Estimates, from a fitted model

For each compound: ML-estimated band gap E_g [electronvolts]; ML-estimated heat conductivity [W m⁻¹ K⁻¹]
Ba6V3Ir3ClO19 = 0.8, 1.62
Sn0.75Ge0.25Se (Fm-3m) = 0.50, 1.16
In0.85Ga0.15As0.6P0.4 = 0.9, 6.3
ZrPtO3 = 2.2, 9.6
Ar0.75Y0.25 = 4.3, 12.4
Sr3.99Eu0.01Al14O25 = 6.3, 3.99
Rb2NiI4 = 1.4, 0.62
C6Cu4H10O3 = 3.2, 2.10
NaInS1.11Se0.89 = 2.6, 1.58
Ca2As2Se5 = 1.6, 1.11
K2HfInCl9 = 4.5, 0.62
TlAgS2 = 1.3, 1.06
Cu0.18Ag0.82I = 2.8, 0.262
K2TiBr2I4 = 1.1, 0.466
Al0.1Mg0.9Sb0.07Te0.93 = 2.7, 2.01
Ge0.8Sn0.2O2 = 4.3, 24.0
Nd2HfO5 = 4.8, 3.14
Nd2GeBaS6 = 2.6, 0.95
YCo5CuO10 = 0.69, 5.5
Rb5Na6B11S22 = 3.4, 1.59
Ga1.6In0.4Se3 = 2.3, 1.05
GdBrO3 = 4.4, 1.68
Cd2.5Cu0.5P2O8 = 3.3, 3.04
Ba4As1.98P0.02O = 1.1, 0.77
Ce0.85Gd0.15O2 = 3.1, 7.1
Rb2TiSO6 = 3.5, 1.56
Cs2NiO2 = 2.7, 1.33
Zr0.3K0.7As2 = 1.0, 1.36
Li9NO3 = 4.0, 4.57
Li0.96ZnAg0.04SbSe3 = 1.5, 0.83
Ce2FeMnO6 (P21/c) = 1.1, 2.95
ZnCu2SnTe1.6S2.4 = 1.2, 2.20